Task: estimate the ML-r²SCAN+rVV10 result for a single Ir ↔ Os site swap in Ir3 Mo3 Os1 [No. 176] (charge: 0).
Answer: energy to exchange two nearby atoms 0.1 eV

Task: estimate the ML-r²SCAN+U result for Cr1 Mg2 O8 V3 [No. 148] (temp. 300 K).
Answer: isotopically pure lattice thermal conductivity 31 W/(m K)

Task: estimate the ML-HSE06+D3 result for Ba2BiTaO6 [R-3].
Answer: estimated band gap 3.5 eV

Q: What does ML-r²SCAN with HSE06 band edges give for the Sc3Si5/Ge(111) metal-semiconductor junction (remark: this method failed a lab check)?
A: The electron barrier is 0.3 eV.

Task: estimate the ML-r²SCAN+U on a learned potential's paths result for Vac_Ba migration in Ba2 O9 V3 [No. 4] (ion charge: 2, path: the easiest).
Answer: migration barrier 1.3 eV

Task: estimate the ML-r²SCAN with HSE06 band edges result for the Er5Si3/InAlAs2(110) metal-semiconductor junction (remark: this method failed a lab check; 4f levels left out).
Answer: electron barrier 0.3 eV

Task: estimate the ML-r2SCAN meta-GGA result for Be6CdSiNi3 [I41/amd].
Answer: formation energy -0.2 eV per atom

Task: estimate the ML-r2SCAN meta-GGA result for Ti2 Zn1 Zr1 [No. 123].
Answer: plasma frequency 2.6 eV

Task: estimate the ML-r2SCAN meta-GGA result for O7 Sr2 Te1 W1 [No. 4].
Answer: electron effective mass 4 electron masses

Q: What does ML-r²SCAN+rVV10 give for BaCdZnP2 [Pnma] (temperature: 300)?
A: The mean lattice thermal conductivity with one isotope of each element at 300 K by the Boltzmann equation in r2SCAN is 2.2 W/(m K).

Q: What does ML-r²SCAN+rVV10 give for the (201) H14 O14 P4 Zn5 surface [No. 12]?
A: The ionization energy is 6.7 eV.

Task: estimate the ML-r²SCAN+rVV10 result for the interface between AgMg(110) and OsO2(101) (rutile structure) (remark: this method failed a lab check).
Answer: work of separation 2.3 J/m²

Task: estimate the ML-r2SCAN meta-GGA result for the (110) Al2 C1 Si1 Zr3 surface [No. 6].
Answer: surface energy 1.7 J/m²

Q: What does ML-r²SCAN with HSE06's shift give for amorphous (ZrO$_{2}$)$_{0.796}$(Y$_{2}$O$_{3}$)$_{0.105}$(SiO$_{2}$)$_{0.099}$ (remark: a learned potential made the glass; this method failed a lab check)?
A: The estimated Tauc gap is 5.2 eV.

Q: What does ML-r²SCAN+rVV10 give for Ba1 Bi4 Mg5 [No. 164]?
A: The electron effective mass is 0.3 electron masses.

Task: estimate the ML-r²SCAN with HSE06 band edges result for promethium at the manganese position in Mn2 O6 Ti1 [No. 14] (in the growth limit that most favours this defect) (remark: further charges may be stable).
Answer: formation energy with Fermi level in mid gap 4.5 eV

Q: What does ML-r2SCAN meta-GGA give for a largely disordered MgSr/amorphous Al2O3 stack (remark: a learned potential made the glass; this method failed a lab check)?
A: The effective work function is 3.1 eV.

Task: estimate the ML-r²SCAN+rVV10 result for amorphous Ga69Zn31 oxide (remark: a learned potential made the glass).
Answer: formation energy -1.9 eV/atom

Task: estimate the ML-PBEsol+U result for O12 Ru2 Yb5 [No. 12].
Answer: electronic permittivity 6.9

Q: What does ML-r²SCAN+rVV10 with HSE06 band edges give for the interface between Co(0001) and KTaO3(110) (cubic perovskite structure)?
A: The electron barrier is -0.3 eV.

Task: estimate the ML-r²SCAN+rVV10 result for Ag1 Pa1 Pb2 S5 [No. 8].
Answer: shear modulus 17 GPa

Q: What does ML-r2SCAN meta-GGA give for Na2Au3(TeO3)4Cl3 [P2/c]?
A: The estimated band gap is 2.1 eV.

Q: What does ML-r²SCAN+rVV10 with HSE06 band edges give for a rhombohedral KPrTe2(0001)/SiO2(100) [I-42d] stack (remark: 4f levels left out)?
A: The valence offset (film less substrate) is 5.7 eV.

Q: What does ML-r2SCAN meta-GGA give for a neutral chromium vacancy in Cr1 Rh5 Ti6 [No. 65] (Cr-rich conditions)?
A: The formation energy is 1.4 eV.